Machine-learning estimates (not calculations)

Calculations on Ca$_{4}$ZnSnPF$_{11}$ (P6$_{3}$mc) with ML-r2SCAN yield a hole effective mass m$_{h}$* of 3.8 m_e.

Calculations on C16H15 (P-1) with ML-r2SCAN yield a hole effective mass m$_{h}$* of 5.1 m_e.